Crystal, Space group, Functional, Refractive index in the long-wavelength limit
rhombohedral CdGe₆Te₇, No. 160, ML-r²SCAN+rVV10 shifted to the HSE06 gap, 5.35
orthorhombic HfNbO₄F, No. 17, ML-r²SCAN shifted to the HSE06 gap, 2.00
tetragonal KBa₂LaF₈, No. 139, ML-r²SCAN+rVV10 shifted to the HSE06 gap, 1.483
rhombohedral CsNa₂AlF₆, No. 148, ML-r²SCAN shifted to the HSE06 gap, 1.377
tetragonal BaSr₂PbF₈, No. 139, ML-r²SCAN shifted to the HSE06 gap, 1.567
triclinic Ba₃Ca₈Bi₂B₁₄O₃₇, No. 1, ML-r²SCAN+rVV10 shifted to the HSE06 gap, 1.78
rhombohedral Ba₂SbBr, No. 166, ML-r²SCAN+rVV10 shifted to the HSE06 gap, 2.47
tetragonal LiTa₂Mn₂Cu₂O₁₂, No. 82, ML-r²SCAN+U shifted to the HSE06 gap, 2.55
FeMoO3, R3c, ML-r²SCAN+rVV10 shifted to the HSE06 gap, 2.71
TiCrFeAl, F-43m, ML-r²SCAN shifted to the HSE06 gap+SOC, 4.39
monoclinic Ca₅Zn₃O₁₂F, No. 4, ML-r²SCAN+U shifted to the HSE06 gap, 1.78
monoclinic LiBaTa₂O₆(OH), No. 4, ML-r²SCAN shifted to the HSE06 gap, 1.96
FrUO3F, P21/m, ML-r²SCAN shifted to the HSE06 gap+SOC, 1.83
monoclinic BaAg₂F₆, No. 11, ML-r²SCAN shifted to the HSE06 gap, 1.75
Sr2ZnF5, P4/mmm, ML-r²SCAN shifted to the HSE06 gap, 1.545
rhombohedral cadmium iodide, No. 166, ML-r²SCAN+rVV10 shifted to the HSE06 gap, 2.22
triclinic Ba₂₆H₃₆NiO₄P₂, No. 2, ML-r²SCAN+rVV10 shifted to the HSE06 gap, 2.12
Rb2CeI4Cl2, C2/m, ML-r²SCAN+rVV10 shifted to the HSE06 gap, 2.00
tetragonal K₃Na₈LiAg₄Se₈, No. 79, ML-r²SCAN shifted to the HSE06 gap, 2.19
orthorhombic Bi₂Mn₃PaTe₆, No. 42, ML-r²SCAN shifted to the HSE06 gap+SOC, 3.98
orthorhombic CsRbHgCl₄, No. 51, ML-r²SCAN+U+rVV10 shifted to the HSE06 gap, 1.72
rhombohedral OH₄YbI₃, No. 146, ML-r²SCAN shifted to the HSE06 gap, 1.94
monoclinic CsI₂, No. 12, ML-r²SCAN+rVV10 shifted to the HSE06 gap, 2.13
Si3As2S3, Imm2, ML-r²SCAN+rVV10 shifted to the HSE06 gap, 2.63
monoclinic FrK₂GeF₈, No. 4, ML-r²SCAN shifted to the HSE06 gap, 1.424
tetragonal YAlInGaS₆, No. 129, ML-r²SCAN shifted to the HSE06 gap, 2.35
SnTbAgTe3, Cmcm, ML-r²SCAN+rVV10 shifted to the HSE06 gap, 3.72
tetragonal Zn₅Al₂Te₈, No. 127, ML-r²SCAN+rVV10 shifted to the HSE06 gap, 2.72
Ca2PtO4, I41/acd, ML-r²SCAN shifted to the HSE06 gap, 2.22
tetragonal Cs₄Mn₃Cl₁₀, No. 139, ML-r²SCAN+rVV10 shifted to the HSE06 gap, 1.75
monoclinic CsSbMnS₄, No. 11, ML-r²SCAN+rVV10 shifted to the HSE06 gap, 2.25
vanthoffite Na₆Fe(SO₄)₄, -, ML-r²SCAN shifted to the HSE06 gap, 1.553